ThNiAl [#189] was studied in ML-r2SCAN, where its shear modulus equals 48.5 GPa.

Within ML-r2SCAN+rVV10, tetragonal CuInTe2(110) covered by monoclinic Al2O3(100) (remark: this method failed a lab check) is found to have a work of separation of 0.26 J/m^2.

Cu2Mn3O8 [#12] was studied in ML-HSE06, where its electronic part of the relative permittivity (εel) equals 6.16.

Within ML-r2SCAN, Sr2Zr14IrRhN21 [Pmmm] is found to have a bulk elastic modulus of 200 GPa.

TlSr2SbO6 [#225] was studied in ML-r2SCAN, where its predicted energy band gap equals 0.81 eV.

The (001) facet of Bi16I3Br9Cl4O16 [#6] was studied in ML-r2SCAN+rVV10, where its surface energy per unit area equals 0.17 J/m^2.

The (11-20) surface of Y3FeAlS7 [P63] (from the bulk band edges) was studied in ML-HSE06, where its ionization potential (IP) equals 4.60 eV.

melt-quenched amorphous magnesium lanthanum oxynitride (La/(Mg+La) = 0.28, N/(N+O) = 0.22) was studied in ML-r2SCAN with HSE06's shift (remark: a learned potential made the glass; this method failed a lab check), where its predicted E_Tauc equals 3.24 eV.